# Surrogate-model predictions for known or invented materials (not simulated directly)

Ga0.8125Al0.1875Sb/Ga0.25Al0.75As interface grown on GaAs(001) by ML-HSE06 + SOC (remark: this method failed a lab check) => conduction band lineup (Al0.75Ga0.25As measured from Al0.1875Ga0.8125Sb) 0.09 eV
NiFe3O6 (P21), O migration by the vacancy mechanism, charge: -2, path: the easiest by ML-r2SCAN+U on a learned potential's paths => E_mig 0.93 eV